Neural-network predictions for possibly hypothetical materials

Task: estimate the ML-r2SCAN+rVV10 result for Pt(111) on top of TiSi(001) (remark: this method failed a lab check).
Answer: separation work 4.6 J m⁻²

Task: estimate the ML-r²SCAN result for monoclinic C14H4O6 [P21/c].
Answer: average linear thermal expansivity at T = 300 K 17 ×10⁻⁶ K⁻¹

Task: estimate the ML-r2SCAN+rVV10 result for amorphous 84.4TiO2-15.6Al2O3 (mol%) (remark: a learned potential made the glass).
Answer: density (d) 3.8 g/cm3

Q: What does ML-r²SCAN give for cubic Al3Ga [Fm-3m]?
A: The estimated electronic band gap is 0.0 eV.

Task: estimate the ML-r²SCAN result for a neutral Cu vacancy in orthorhombic CaCu2 [Imma] (Cu-rich limit).
Answer: defect formation enthalpy ΔHf 0.7 eV

Q: What does ML-r²SCAN give for IrY on amorphous HfO2 (remark: a learned potential made the glass; this method failed a lab check)?
A: The eWF is 3.5 eV.

Task: estimate the ML-r²SCAN result for monoclinic In5Se [Cm].
Answer: plasma frequency ωp 4.9 eV

Q: What does ML-r2SCAN with HSE06 band edges give for the NbGe2/AlN(0001) interface (remark: this method failed a lab check)?
A: The Schottky barrier height for electrons is 2.6 eV.

Q: What does ML-r²SCAN give for triclinic CuAlCOCl4 [P-1] (300 K)?
A: The lattice contribution to thermal conductivity in the isotopically pure limit is 0.6 W/(m K).

Q: What does ML-r²SCAN give for trigonal Tm2O2Te [P-3m1] (300 K)?
A: The lattice contribution to thermal conductivity in the isotopically pure limit is 10 W/(m K).

Q: What does ML-r2SCAN+rVV10 give for tetragonal Sr4CaP4N4Cl18 [P42/n]?
A: The E_form is -1.7 eV/atom.

Task: estimate the ML-r2SCAN+rVV10 result for monolayer MoSe2 on Mg(0001).
Answer: unrelaxed W_sep 0.5 J m⁻²

Q: What does an ML model of the study of a defect (r2SCAN, against HSE06's band edges) give for substitutional C on the O site in triclinic Ra2V2O7 [P-1] (remark: further charges may be stable)?
A: The defect formation energy for a midgap Fermi level, minimized over the allowed atomic chemical potentials is 3.6 eV.

Task: estimate the ML-r²SCAN result for orthorhombic FrLaZnSe3 [Cmcm].
Answer: ε∞ (r2SCAN) 4.9

Task: estimate the ML-r2SCAN+rVV10 with HSE06 band edges result for V(110) on top of Y2O3(110).
Answer: Schottky barrier height for electrons 1.3 eV

Task: estimate the ML-r2SCAN+rVV10 result for trigonal KInRuCl6 [P-31c].
Answer: E_form -1.4 eV/atom

Q: What does ML-r2SCAN+D3 give for amorphous Si26S74 (remark: a learned potential made the glass)?
A: The estimated electronic gap not counting tail states is 3.0 eV.

Task: estimate the ML-r²SCAN result for the (100) surface of tetragonal Mg3GeVN5 [P-4].
Answer: ionization energy 4.4 eV

Task: estimate the ML-r2SCAN with HSE06 band edges result for the ScPd/Cd2SeTe(001) interface (remark: this method failed a lab check).
Answer: Schottky barrier height for electrons -0.2 eV

Task: estimate the ML-r2SCAN+U result for rhombohedral CdNiPt3O8 [R-3m].
Answer: average linear thermal expansivity at T = 300 K 6 ×10⁻⁶ K⁻¹

Task: estimate the ML-HSE06 + spin-orbit coupling result for In0.1875Al0.8125As/In0.25Al0.75As0.875P0.125 on GaAs(110) (remark: this method failed a lab check).
Answer: CBO (second layer − the first layer) 0.0 eV

Task: estimate the ML-r2SCAN+U result for orthorhombic CrSn2F11 [Ibam].
Answer: effective mass (holes) 25 m_e

Task: estimate the ML-GW (G₀W₀@r2SCAN) result for La3Ti2Ga5W3O25 [Pbca].
Answer: estimated electronic band gap 4.7 eV

Task: estimate the ML-r2SCAN+rVV10 with HSE06 band edges result for cubic Cs2PbCl6(100) with a tetragonal TiAlN2(001) [rock salt (100)] overlayer (remark: this method failed a lab check).
Answer: Schottky barrier height for electrons 0.6 eV